Properties predicted by machine learning:

HfS3(001) with a ZrTe2(0001) overlayer by ML-r²SCAN+rVV10 with HSE06 band edges (remark: this method failed a lab check) -> electron barrier 0.51 eV
P63/mmc Ta3AlC2(0001) on F-43m ZnS(110) by ML-r²SCAN+rVV10 with HSE06 band edges (remark: this method failed a lab check) -> electron barrier 0.65 eV
Fm-3m Al(111) on R-3 MnTiO3(0001) by ML-r²SCAN+rVV10 with HSE06 band edges (remark: this method failed a lab check) -> electron barrier 1.02 eV
I4/mmm Mn2Au(001) on Pc Ag2ZnSiO4(010) by ML-r²SCAN+rVV10 with HSE06 band edges (remark: this method failed a lab check) -> electron barrier 0.25 eV
BaZrO3(100) with a Pd3S(001) overlayer by ML-r²SCAN+rVV10 with HSE06 band edges (remark: this method failed a lab check) -> electron barrier 2.17 eV
YPO4(110) with a ZrNi3(10-10) overlayer by ML-r²SCAN+rVV10 with HSE06 band edges (remark: this method failed a lab check) -> electron barrier 2.80 eV
R-3m Pt2Te3(0001) on P-4m2 HgCdTe2(100) [zincblende (110)] by ML-r²SCAN+rVV10 with HSE06 band edges (remark: this method failed a lab check) -> electron barrier -0.09 eV
SrTa2O6(100) with a Cs(110) overlayer by ML-r²SCAN+rVV10 with HSE06 band edges (remark: this method failed a lab check) -> electron barrier 0.10 eV
Fd-3m Bi2Ru2O7(111) on Fm-3m Na2O(111) by ML-r²SCAN+rVV10 with HSE06 band edges (remark: this method failed a lab check) -> electron barrier 1.54 eV
SrGa2Te4(010) with a Nb5Te4(100) overlayer by ML-r²SCAN+rVV10 with HSE06 band edges (remark: this method failed a lab check) -> electron barrier 0.42 eV
ferroelectric orthorhombic HfO2(110) with a NdHg(110) overlayer by ML-r²SCAN+rVV10 with HSE06 band edges (remark: this method failed a lab check; 4f levels left out) -> electron barrier 1.41 eV
K2Se3(100) with a LaMg2(100) overlayer by ML-r²SCAN+rVV10 with HSE06 band edges (remark: this method failed a lab check) -> electron barrier 0.44 eV
LiAlSi(110) with a LiPb(11-20) overlayer by ML-r²SCAN+rVV10 with HSE06 band edges (remark: this method failed a lab check) -> electron barrier 0.17 eV
Pm-3m BaMoO3(110) on C2/m Al2O3(100) by ML-r²SCAN+rVV10 with HSE06 band edges (remark: this method failed a lab check) -> electron barrier 2.88 eV
La2O2Te(103) with a rock-salt NbN(100) overlayer by ML-r²SCAN+rVV10 with HSE06 band edges (remark: this method failed a lab check) -> electron barrier 0.93 eV
P63/mmc Ti2AlC(0001) on R-3c NaNO3(0001) by ML-r²SCAN+rVV10 with HSE06 band edges (remark: this method failed a lab check) -> electron barrier 1.08 eV
CaTiO3(001) with a NiSb(10-10) overlayer by ML-r²SCAN+rVV10 with HSE06 band edges (remark: this method failed a lab check) -> electron barrier 0.54 eV
Cu2ZnSiS4(010) with a NbAs(001) overlayer by ML-r²SCAN+rVV10 with HSE06 band edges (remark: this method failed a lab check) -> electron barrier 1.44 eV
I4/mcm W5Si3(110) on Cc Cu2SiSe3(010) by ML-r²SCAN+rVV10 with HSE06 band edges (remark: this method failed a lab check) -> electron barrier 0.63 eV
Fm-3m YSb(100) on P4/nmm Ba2OTe(001) by ML-r²SCAN+rVV10 with HSE06 band edges (remark: this method failed a lab check) -> electron barrier 0.98 eV
Pm-3m TiRu(110) on R-3 La4Ti3O12(0001) by ML-r²SCAN+rVV10 with HSE06 band edges (remark: this method failed a lab check) -> electron barrier 0.37 eV
P63/mmc NbSe2(0001) on P63mc GaN(10-10) by ML-r²SCAN+rVV10 with HSE06 band edges (remark: this method failed a lab check) -> electron barrier 2.09 eV
AlInP2(001) [zincblende (100)] with a NbB2(11-20) overlayer by ML-r²SCAN+rVV10 with HSE06 band edges (remark: this method failed a lab check) -> electron barrier 1.08 eV
Pm-3m Ti3AlC(100) on R-3m CuAlO2(01-12) by ML-r²SCAN+rVV10 with HSE06 band edges (remark: this method failed a lab check) -> electron barrier 1.40 eV
YF3(010) with a ZrC(100) overlayer by ML-r²SCAN+rVV10 with HSE06 band edges (remark: this method failed a lab check) -> electron barrier 3.20 eV
Fm-3m ScSe(100) on Fm-3m BaF2(111) by ML-r²SCAN+rVV10 with HSE06 band edges (remark: this method failed a lab check) -> electron barrier 1.33 eV
GaP(100) with an Ag(111) overlayer, lattice match 2 by ML-r²SCAN+rVV10 with HSE06 band edges (remark: this method failed a lab check) -> electron barrier 1.49 eV
Ag2SeO4(111) with a Ti(10-11) overlayer by ML-r²SCAN+rVV10 with HSE06 band edges (remark: this method failed a lab check) -> electron barrier -0.06 eV
TaON(100) with a Cr2AlC(0001) overlayer by ML-r²SCAN+rVV10 with HSE06 band edges (remark: this method failed a lab check) -> electron barrier 0.44 eV
GdVO4(100) with a Sr2Nb5O9(001) overlayer by ML-r²SCAN+rVV10 with HSE06 band edges (remark: this method failed a lab check; 4f levels left out) -> electron barrier 0.40 eV
MgSb2O6(001) with a LuRh2(111) overlayer, lattice match 2 by ML-r²SCAN+rVV10 with HSE06 band edges (remark: this method failed a lab check) -> electron barrier 0.15 eV
CaIn2P2(0001) with a NdTe(100) overlayer by ML-r²SCAN+rVV10 with HSE06 band edges (remark: this method failed a lab check; 4f levels left out) -> electron barrier 1.00 eV